Machine-learning estimates, not calculations

With surrogate r²SCAN+rVV10, we obtain for a platinum diphosphide (100)/zinc ferrite (100) junction a work of separation of 2.33 J/m².
With surrogate r²SCAN+rVV10, we obtain for a potassium aurate (001)/arsenic telluride (001) junction a work of separation of 0.22 J/m².
Calculations on an iridium (100)/Cu3Sn (021) junction with surrogate r²SCAN+rVV10 yield a work of separation of 3.86 J/m².
With surrogate r²SCAN+rVV10, we obtain for Fm-3m Cu(100) on Fm-3m PbSe(111) (remark: this method failed a lab check: work of separation) a work of separation of 0.79 J/m².